Approximate values from a learned model for materials that may not exist.

Crystal	Symmetry	Functional	Transverse sound velocity [km/s]
tetragonal CaPt3Si	I4mm	ML-r2SCAN	2.2